# Surrogate-model predictions for known or invented materials

At the ML-r²SCAN+U and HSE06 level, Ca₃MgSi₂O₈ (tricalcium magnesium disilicate) (Pmc2₁, orthorhombic) shows an ε(0) of 9.9. According to ML-r²SCAN+rVV10, amorphous Ge86Ni8Sn6 oxide (remark: a learned potential made the glass) has a mass per unit volume of 3.87 g/cm^3. At the ML-DFT-r2SCAN level, W₂CrAl (P4/mmm, tetragonal) shows an intraband plasma frequency of 3.89 eV. At the ML-DFT-r2SCAN level, amorphous Si₃₃.₉₅La₀.₆₉O₅₈.₁₆N₇.₁₉ (remark: a learned potential made the glass) shows an ε(0) of 4.58.